S6Sn3Zn(10-1) (C2/m); ML-r2SCAN+rVV10; E_vac − E_F: 5.10 eV
O8SnW2 (P-3m1); ML-DFT-r2SCAN; B_0: 28.8 GPa
Mo3Se3Tl (P6_3/m); ML-DFT-r2SCAN; elastic shear modulus: 21.2 GPa
amorphous As38Si22Se40; ML-r2SCAN+rVV10 (remark: a learned potential made the glass); energy of formation ΔE_f: -0.15 eV atom⁻¹
Hf4CuSi4 on InP(001); ML-DFT-r2SCAN; energy per unit interface area: 0.29 J/m^2
C16H16FW3O4 (I4/mmm); ML-r2SCAN+rVV10; ΔH_f: -0.29 eV atom⁻¹
AlV4Y(112) (P4/mmm); ML-DFT-r2SCAN; E_vac − E_F: 3.79 eV
AlCaGeO6Y(21-1) (Pc); ML-DFT-r2SCAN; surface formation energy: 1.52 J/m^2
CdxMg1−xS (x = 0.75)/InxAl1−xP (x = 0.1875) heterostructure on a (001) InAs substrate; ML-HSE06 + spin-orbit coupling (remark: this method failed a lab check); conduction band offset E_c(In0.1875Al0.8125P) − E_c(Cd0.75Mg0.25S): 0.14 eV
a-In18Si34Se48; ML-r2SCAN with HSE06's shift (remark: a learned potential made the glass; this method failed a lab check); estimated E_g (Tauc): 1.30 eV
amorphous 70.1SiO2·16.9Bi2O3·13Al2O3; ML-r2SCAN+rVV10 (remark: a learned potential made the glass); density ρ: 4.22 g/cc
α-Ga(111) on tetragonal AgAlS2(101); ML-r2SCAN+rVV10 with HSE06 band edges (remark: this method failed a lab check); n-SBH: 1.48 eV
amorphous Al42P25Si20B13 oxynitride with 6% N; ML-r2SCAN+rVV10 (remark: a learned potential made the glass); E-modulus: 80 GPa
Ni3O6Sb (R-3); ML-r2SCAN+U; ΔH_f: -1.28 eV atom⁻¹
mercury sulfide (HgS) (Ibam), (011) slab; ML-DFT-r2SCAN; ionization potential (IP): 6.13 eV
La4In2O9 (P21/c), In vacancy; ML-DFT-HSE06 (remark: further charges may be stable); trap level E_t − E_v (0/-1): 1.45 eV